These calculated values have been blurred a little, so none is exact

When S on the C sublattice and Ga at a site normally held by Si side by side in 4H-SiC (P63mc) is calculated with approximate HSE06 (remark: at or just beyond a band edge in HSE06), the distance of the 0/-1 level below the conduction band is -0.14 eV.
When one Ti atom in place of a host Al atom as a nearest neighbour of one La atom in place of a host Al atom in α-Al2O3 is calculated with approximate HSE06, the transition level below conduction band (0/-1) is 1.78 eV.